These calculated values have been blurred a little, so none is exact

[approximate HSE] α-Al2O3 (R-3c), complex of a substitutional Ti impurity at the Al site and a substitutional Zr impurity at the Al site: E(-/2-) - E_VBM = 7.66 eV
[approximate HSE] monoclinic Ga2O3, complex of a substitutional S impurity at the O site and an O-site vacancy (remark: S_O–v_O(+6) may not be converged; the host may rearrange around S_O–v_O(+6)): E(6+/4+) - E_VBM = 0.5 eV
[approximate HSE] ordered Hf0.5Zr0.5O2 (Pc), complex of a substitutional C impurity at the O site and a substitutional W impurity at the Hf site, compositionally ordered alloy (remark: the host may rearrange around C_O–W_Hf(+6); C_O–W_Hf(+6) may not be converged): E(6+/0) - E_VBM = 3.34 eV
[approximate HSE] cubic diamond (C), complex of a monovacancy and a H interstitial: E(0/-) - E_VBM = 2.9 eV
[approximate HSE] hafnon (HfO4Si), complex of a substitutional Ti impurity at the Hf site and a substitutional Y impurity at the Hf site: E(+/0) - E_VBM = 0.74 eV
[approximate HSE] zinc-blende InP (F-43m), H interstitial: E(+/-) - E_VBM = 1.27 eV
[approximate HSE] 4H-SiC (P63mc), F on C's site: E(3+/+) - E_VBM = 1.13 eV
[approximate HSE] baddeleyite-type HfO2, complex of a substitutional Sc impurity at the Hf site and a substitutional Ti impurity at the Hf site: E(-/2-) - E_VBM = 3.88 eV
[approximate HSE] GaInO4Zn (P2/m), complex of a substitutional Al impurity at the Ga site and a substitutional Li impurity at the Zn site, compositionally ordered alloy: E(0/-) - E_VBM = 0.5 eV
[approximate HSE] beta-N4Si3, complex of a substitutional C impurity at the Si site and a N-site vacancy (remark: C_Si–v_N can rearrange into a lower defect): E(+/0) - E_VBM = 2.9 eV
[approximate HSE] wurtzite GaN (P6_3mc), complex of a substitutional B impurity at the Ga site and a Ga-site vacancy (remark: B_Ga–v_Ga can rearrange into a lower defect): E(2-/3-) - E_VBM = 2.08 eV
[approximate HSE] diamond cubic Si (Fd-3m), Al on Si's site next to Au on Si's site: E(0/-) - E_VBM = 0.86 eV
[approximate HSE] cubic O3Sc2, complex of a substitutional Zr impurity at the Sc site and a substitutional Zr impurity at the Sc site: E(0/-) - E_VBM = 5.94 eV
[approximate HSE] monoclinic O2Zr, complex of a substitutional Sr impurity at the Zr site and a F interstitial (remark: Sr_Zr–F_i(0) can rearrange into a lower defect; the host may rearrange around Sr_Zr–F_i(0); Sr_Zr–F_i(-1) can rearrange into a lower defect; the host may rearrange around Sr_Zr–F_i(-1); Sr_Zr–F_i can rearrange into a lower defect): E(0/-) - E_VBM = 0.49 eV
[approximate HSE] MgO (Fm-3m), complex of a Mg-site vacancy and a H interstitial: E(0/-) - E_VBM = 1.19 eV
[approximate HSE] 3C-GaP, complex of a substitutional O impurity at the P site and a substitutional Si impurity at the Ga site (remark: O_P–Si_Ga(-2) has rearranged away from the named sites): E(0/2-) - E_VBM = 1.9 eV
[approximate HSE] wurtzite AlN (P63mc), Zr on Al's site next to a vacancy of Al: E(-/2-) - E_VBM = 2.35 eV
[approximate HSE] molybdenite (MoS2) (P6_3/mmc), complex of a substitutional F impurity at the S site and a substitutional Se impurity at the S site (remark: F_S–Se_S(0) has its parts in two layers): E(+/0) - E_VBM = 0.71 eV
[approximate HSE] alpha-quartz SiO2 (P3221), As on Si's site next to a vacancy of O (remark: the host may rearrange around As_Si–v_O(+1)): E(+/0) - E_VBM = 4.8 eV
[approximate HSE] CuAu-type In0.5Ga0.5As, complex of a substitutional Sn impurity at the In site and an As-site vacancy, compositionally ordered alloy: E(2+/0) - E_VBM = 0.55 eV
[approximate HSE] rutile O2Sn (P4_2/mnm), complex of a substitutional Al impurity at the Sn site and a substitutional Ga impurity at the Sn site: E(-/2-) - E_VBM = 1.11 eV
[approximate HSE] diamond-cubic Ge (Fd-3m), C on Ge's site next to N on Ge's site: E(-/2-) - E_VBM = -0.05 eV